Crystal  Theory  Remark  Ideal work of separation (W_sep) [J m⁻²]
Ce(001) on a RuO2(110) substrate  ML-r²SCAN+rVV10  this method failed a lab check  5.15
Ti(0001) on a PtCoO2(01−12) substrate  ML-r²SCAN+rVV10  this method failed a lab check  5.10
Mg(0001) on NiGe(210) (MnP structure)  ML-r²SCAN+rVV10  this method failed a lab check  1.89
CuZn(110) on a Ca-terminated CaTiO3(010) substrate  ML-r²SCAN+rVV10  this method failed a lab check  0.89
Al(111) on a SrVO3(110) substrate  ML-r²SCAN+rVV10  this method failed a lab check  1.30
Sn(100) on ZrO2(210) (polar orthorhombic hafnia structure)  ML-r²SCAN+rVV10  this method failed a lab check  0.71
Rh(111) on a HfSi(111) substrate  ML-r²SCAN+rVV10  this method failed a lab check  4.85
NiAl(110) on a Ta-terminated TaB2(0001) substrate  ML-r²SCAN+rVV10  this method failed a lab check  4.49